Estimated by a model fitted to DFT

## bulk 2H-WS2, nearest-neighbor pair of a sodium interstitial and fluorine on the sulfur site
surrogate HSE06 results
charge-conserving binding energy for F_S(-1) + Na_i(+1) → F_S–Na_i(0): 0.79 eV

## wurtzite GaN [P63mc], F_N-Be_i pair
estimated HSE06 results
stabilization energy of the pair in F_N(0) + Be_i(+2) → F_N–Be_i(+2): 0.7 eV

## α-quartz SiO2, Ba_Si-F_O pair
ML-estimated HSE06 results
stabilization energy of the pair in Ba_Si(-2) + F_O(+1) → Ba_Si–F_O(-1): 4.45 eV

## bulk 2H-MoS2, Ge on Mo's site next to Sc on Mo's site
ML-predicted HSE06 results
complex binding energy for total charge -2: -0.03 eV